Neural-network predictions for known or invented materials:

Calculations on Cmce Bi2TeO6(010) on Fm-3m BaSe(100) with ML-r2SCAN+rVV10 (remark: this method failed a lab check) yield a W_sep of 0.97 J/m2.
Calculations on a film of PtSi(101) on Pt3Si(11-1) with ML-r2SCAN+rVV10 (remark: this method failed a lab check) yield a W_sep of 3.30 J/m2.
Calculations on P21/m NbSe3(10-1) on F-43m InP(111)B, fit 3 with ML-r2SCAN+rVV10 (remark: this method failed a lab check) yield a W_sep of 0.50 J/m2.
Calculations on I41md NbAs(103) on Pm-3m Sr3BiN(110) with ML-r2SCAN+rVV10 (remark: this method failed a lab check) yield a W_sep of 0.90 J/m2.
Calculations on a film of TaAs2(20-1) on Mo(110) with ML-r2SCAN+rVV10 (remark: this method failed a lab check) yield a W_sep of 3.62 J/m2.
Calculations on Pm-3m SrTiO3(100) on Pm-3m BaSnO3(100) with ML-r2SCAN+rVV10 (remark: this method failed a lab check) yield a W_sep of 2.87 J/m2.
With ML-r2SCAN+rVV10, we obtain for a film of cubic CuI(100) on Mo3B2(100) (remark: this method failed a lab check) a W_sep of 2.24 J/m2.
With ML-r2SCAN+rVV10, we obtain for a film of IrSi(010) on Mo(100) (remark: this method failed a lab check) a W_sep of 4.63 J/m2.
Calculations on a film of YAlO3(100) on RuB2(100), lattice match 3 with ML-r2SCAN+rVV10 (remark: this method failed a lab check) yield a W_sep of 1.95 J/m2.
With ML-r2SCAN+rVV10, we obtain for a film of As2Te3(100) on Zn2V2O7(021) (remark: this method failed a lab check) a W_sep of 0.26 J/m2.
With ML-r2SCAN+rVV10, we obtain for Im-3m Li(110) on I41/a BaWO4(112) (remark: this method failed a lab check) a W_sep of 0.83 J/m2.
Calculations on a film of Li3TaO4(001) on trigonal Si3N4(10-10) with ML-r2SCAN+rVV10 (remark: this method failed a lab check) yield a W_sep of 2.35 J/m2.
With ML-r2SCAN+rVV10, we obtain for a film of Ge2ON2(010) on TiNiSn(110) (remark: this method failed a lab check) a W_sep of 2.82 J/m2.
Calculations on a film of Na(110) on As2O5(100) with ML-r2SCAN+rVV10 (remark: this method failed a lab check) yield a W_sep of 3.60 J/m2.
Calculations on a film of SrO2(001) on Bi2MgO6(100) with ML-r2SCAN+rVV10 (remark: this method failed a lab check) yield a W_sep of 0.67 J/m2.
Calculations on a film of AgAlSe2(101) on LiI(110) with ML-r2SCAN+rVV10 (remark: this method failed a lab check) yield a W_sep of 0.40 J/m2.
With ML-r2SCAN+rVV10, we obtain for a film of InSe(0001) (P6_3/mmc) on Sm2O2S(0001) (remark: this method failed a lab check) a W_sep of 0.33 J/m2.
Calculations on a film of HfSiS(001) on TlBiS2(10-14) with ML-r2SCAN+rVV10 (remark: this method failed a lab check) yield a W_sep of 0.43 J/m2.
With ML-r2SCAN+rVV10, we obtain for a film of LaGa2(10-11) on BaHfN2(001) (remark: this method failed a lab check) a W_sep of 0.81 J/m2.
Calculations on a film of SrSn(111) on SrSe(100) with ML-r2SCAN+rVV10 (remark: this method failed a lab check) yield a W_sep of 0.56 J/m2.
Calculations on a film of SrSe(100) on RbAlF4(100) with ML-r2SCAN+rVV10 (remark: this method failed a lab check) yield a W_sep of 0.47 J/m2.
Calculations on P4mm BaTiO3(100) on I4/mmm Ca2ZnN2(001) with ML-r2SCAN+rVV10 (remark: this method failed a lab check) yield a W_sep of 2.57 J/m2.
With ML-r2SCAN+rVV10, we obtain for a film of Nb5N6(10-10) on NaF(100) (remark: this method failed a lab check) a W_sep of 0.99 J/m2.
With ML-r2SCAN+rVV10, we obtain for a film of GdNbO4(010) on AgTaF6(102) (remark: this method failed a lab check) a W_sep of 0.90 J/m2.